ML-r2SCAN predicts that RuSe2 (space group C2/c) (at 300 kelvin) has a wavenumber below which vibrational modes carry 50% of the heat current of 72.7 cm^-1.